Machine-learning estimates, not calculations

ML-HSE06 run on diamond cubic Si, Cl_i-H_i pair finished: complex binding energy with E_F at the conduction band's bottom = 1.65 eV
surrogate HSE06 run on rhombohedral LaAlO3, complex of Ca in place of one Al atom and substitutional W on the Al sublattice finished: pair binding energy (Ca_Al(+1) + W_Al(+3) → Ca_Al–W_Al(+4)) = -0.27 eV
ML-estimated HSE06 run on monoclinic ZrO2, nearest-neighbour pair of the Ti-on-Zr substitution and a single Ta atom replacing Zr finished: pair binding energy (Ta_Zr(0) + Ti_Zr(-1) → Ta_Zr–Ti_Zr(-1)) = 0.09 eV
ML-predicted HSE06 run on alpha-GaN, interstitial Ga atom in the first coordination shell of a vacancy on the N sublattice finished: binding energy in the neutral charge state = 3.39 eV